The numbers that follow are not calculations or measurements: all are machine-learned estimates of what the specified method would give. Some random noise has been added.

Based on estimated r2SCAN, the work of separation (relaxed separated slabs minus the joined interface, per unit area, with the impurity on its preferred side) for the Fe (110)/Co-terminated CoSi (111) (FeSi type) stack with a sheet density of 4.5e14 carbon atoms per cm² between the layers (remark: not checked against measurements) is estimated at 3.94 J m-2.
The estimated r2SCAN prediction for the interfacial segregation energy of the Y5Ge3/Si (111) heterointerface hosting sodium at an interstitial site (remark: an idealized interface) is -0.9 eV.
In the estimated r2SCAN+rVV10 description of the Cr (110)/Si2N2O (010) (sinoite type) stack with 7.0 atoms/nm² of phosphorus between the layers (remark: this method failed its lab check), the relaxed work of separation (cost per unit area of detaching the film, with the impurity on the more favourable face) is about 1.41 J m-2.
The estimated HSE06 data give the E$_{bind}$ for neutral defects (positive = bound) for a $\mathrm{Se_{Ge}}$-$\mathrm{Ru_{Si}}$ pair in zinc-blende Si$_{0.5}$Ge$_{0.5}$ (an ordered alloy) as 2.09 eV.
Q: What is the estimated r2SCAN interfacial work of separation (both surfaces relaxed, impurity retained by the one that binds it more strongly) for an interface holding 9.9e14 fluorine atoms per square centimetre between Sb (0001) and W2B (101) (CuAl2 type) (remark: not checked against measurements)? A: 0.1 J m-2.
Going by estimated r2SCAN, the segregation energy per dopant atom for an interface between ZrMo2 and Si (001) containing iron at an interstitial site (remark: an idealized interface) should be -2.46 eV.
In this work, the work of separation (relaxed separated slabs minus the joined interface, per unit area, with the impurity on its preferred side) for the CoAl (110)/WSi-terminated W5Si3 (110) (W5Si3 type) junction incorporating fluorine at a coverage of 2/3 ML (remark: not checked against measurements) at the estimated r2SCAN level is 0.6 J m-2.
The estimated r2SCAN number for the relaxed work of adhesion of the Rh (001)/ZnGa2O4 (001) (spinel type) junction incorporating a sheet density of 4.3e14 sulfur atoms per cm² (remark: not checked against measurements) is 0.06 J m-2.
In this work, the attachment energy (one extra neutral interstitial joining a neutral cluster, positive if bound) for an interstitial hydrogen atom held at a monovacancy with four S substituted in its first shell in diamond-cubic Ge (Fd-3m) at the estimated HSE06 level is 1.7 eV.
Estimated r2SCAN solute segregation energy (energy with the dopant at its preferred interface site less that with it in the semiconductor) for indium on a host lattice site at the Si (001) face beneath a layer of Cd (remark: an idealized interface): -1.6 eV.
Note on gallium at a site normally held by Si at the interface of PdCu3 on Si (111) (remark: an idealized interface): energy of segregation (dopant at the optimal interface site minus dopant in the semiconductor) with estimated r2SCAN is -0.84 eV.
Going by estimated HSE06, the overall binding energy for a single S2Ge2V defect in diamond cubic Si (remark: all defects neutral) should be 6.75 eV.
For the binding energy (positive if they attract) (between neutral defects) for P on Si's site next to interstitial Zn in zinc-blende SiGe (F-43m, an ordered alloy), the estimated HSE06 value is 0.77 eV.
Question: For a defect pair of a N substitutional on O and a N substitutional on O (NO–NO) in θ-Al2O3 (C2/m), what is the complex binding energy (neutral pair from neutral constituents, positive means attraction) in estimated HSE06? Answer: -0.2 eV.
Evaluating the segregation energy (best interface site versus semiconductor bulk, negative values favour pile-up) for the scandium interstitial at the interface between Ni2Si and Ge (001) (remark: an idealized interface) with estimated r2SCAN gives -2.79 eV.
We report the estimated HSE06 interstitial trapping energy (energy before capture minus energy after, neutral charge states throughout) for the defect in diamond-cubic germanium (Fd-3m) made by adding carbon at an interstitial site to the vacancy-dopant cluster AsV as 3.3 eV.
Modelling the (V$_{\mathrm{La}}$ + Cd$_{\mathrm{La}}$) complex in rhombohedral LaAlO$_{3}$ with estimated HSE06, one finds that the E$_{bind}$ (neutral pair from neutral constituents, energy cost of separating the pair) is about -0.9 eV.
When the complex formed by carbon on a lattice site and cobalt on a lattice site (C_Ge–Co_Ge) in α-Ge is treated with estimated HSE06, the E_bind for neutral defects (energy cost of separating the pair) is about 0.4 eV.
